Within ML-r²SCAN+rVV10, InYTeSe (R3m) is found to have a hydrostatic bulk modulus of 30 GPa.
Within ML-r2SCAN, AgAlTeS (Cc) is found to have a hydrostatic bulk modulus of 56 GPa.
Within ML-r²SCAN+U, PdSbO₄ (P2₁/c) is found to have a hydrostatic bulk modulus of 184 GPa.
PdN₄ (P2₁/c) was studied in ML-r2SCAN, where its hydrostatic bulk modulus equals 31 GPa.